Approximate values from a learned model for materials that may not exist (not first-principles results)

Formula  Theory  Remark  Effective metal work function [eV]
a-SiO2–Mg3Ag interface  ML-DFT (r2SCAN)  a learned potential made the glass; this method failed a lab check  3.38
a-ZrO2–crystalline Ta3Hf interface, with 7 interfacial O atoms per nm²  ML-DFT (r2SCAN)  a learned potential made the glass; this method failed a lab check  3.68
crystalline Ti3ZrC4 on amorphous ZrO2 with 2 O/nm² between them  ML-DFT (r2SCAN)  a learned potential made the glass; this method failed a lab check  3.53
a-Al2O3–Ta3Ag interface  ML-DFT (r2SCAN)  a learned potential made the glass; this method failed a lab check  3.88
a-ZrO2–Cr3Mn interface  ML-DFT (r2SCAN)  a learned potential made the glass; this method failed a lab check  4.12
a-ZrO2–largely disordered BeHf interface  ML-DFT (r2SCAN)  a learned potential made the glass; this method failed a lab check  3.61
a-ZrO2–crystalline Ni3ScN4 interface  ML-DFT (r2SCAN)  a learned potential made the glass; this method failed a lab check  4.03
largely disordered BeMg on amorphous HfO2  ML-DFT (r2SCAN)  a learned potential made the glass; this method failed a lab check  3.35
a-Al2O3–crystalline OsCd interface  ML-DFT (r2SCAN)  a learned potential made the glass; this method failed a lab check  4.32
a-ZrO2–CoSi3 interface, with 4.5 interfacial O atoms per nm²  ML-DFT (r2SCAN)  a learned potential made the glass; this method failed a lab check  3.94
a-HfO2–RhTa interface  ML-DFT (r2SCAN)  a learned potential made the glass; this method failed a lab check  3.94
a-Al2O3–largely disordered Zr3Ni interface, with 4.5 interfacial O atoms per nm²  ML-DFT (r2SCAN)  a learned potential made the glass; this method failed a lab check  3.55
a-HfO2–Ta3Ca interface, with 7 interfacial O atoms per nm²  ML-DFT (r2SCAN)  a learned potential made the glass; this method failed a lab check  3.35
crystalline WLaN2 on amorphous ZrO2 with 7 O/nm² between them  ML-DFT (r2SCAN)  a learned potential made the glass; this method failed a lab check  3.84
a-HfO2–HfTa interface, with 4.5 interfacial O atoms per nm²  ML-DFT (r2SCAN)  a learned potential made the glass; this method failed a lab check  3.61
a-Al2O3–Ru3Ga interface  ML-DFT (r2SCAN)  a learned potential made the glass; this method failed a lab check  4.42